{"formula": "amorphous Sb–Te (28 at.% Sb and 72 at.% Te)", "xc": "ML-r2SCAN+D3", "remark": "a learned potential made the glass", "formation energy E_f [eV atom⁻¹]": 0.02}